Estimated by a model fitted to DFT

[estimated r²SCAN+rVV10] Im-3m Cr(100) on F-43m AlAs(110) (remark: this method failed a lab check: work of separation): separation work = 2.03 J/m²
[estimated r²SCAN+rVV10] I23 Bi12SiO20 (100) grown on Fm-3m Rb2TeCl6 (100): separation work = 0.33 J/m²
[estimated r²SCAN+rVV10] R-3 Pd20Te7 (01-12) grown on Cmcm NiB (111): separation work = 2.5 J/m²
[estimated r²SCAN+rVV10] MoN-terminated MoN (11−20)–NiAl (110) interface (remark: this method has passed no lab check, and failed one on pairs that react): ideal work of separation (W_sep) = 2.8 J/m²
[estimated r²SCAN+rVV10] I41md NbP (001) grown on Pnma ScAlO3 (100) (remark: this method failed a lab check: work of separation): separation work = 1.92 J/m²
[estimated r²SCAN+rVV10] Fm-3m Pd (111) grown on R-3m GeSb2Te4 (0001) (remark: this method failed a lab check: work of separation): separation work = 1.76 J/m²
[estimated r²SCAN+rVV10] R-3m Ba2NF (0001) grown on R-3m RbHoO2 (10-14): separation work = 0.6 J/m²
[estimated r²SCAN+rVV10] Fm-3m TbAs (100) grown on Pm-3m TiTc (100): separation work = 2.97 J/m²
[estimated r²SCAN+rVV10] RuAl(110) on AlN(11−20) (wurtzite structure) (remark: this method failed its lab check): ideal work of separation (W_sep) = 2.4 J/m²
[estimated r²SCAN+rVV10] Cmcm YGe3 (001) grown on Fm-3m YN (100) (remark: this method failed a lab check: work of separation): separation work = 1.18 J/m²
[estimated r²SCAN+rVV10] R-3 ZnSnF6 (01-12) grown on P-3m1 HfSe2 (0001): separation work = 0.15 J/m²
[estimated r²SCAN+rVV10] Fm-3m Cu (110) grown on Fm-3m ZrN (100): separation work = 2.15 J/m²